Machine-learning estimates, not calculations

formula  space group  system  theory  result
SiC  P63mc  N_Si bound to a nearest-neighbour Si vacancy carrying total charge -1, 4H  ML-r2SCAN  long-range migration barrier 6.18 eV
ZrSiO4  I41/amd  vacancy-mediated Cl diffusion, zircon-type, on O's site, paired with a vacancy of O, charge +1  surrogate HSE06  migration enthalpy 4.35 eV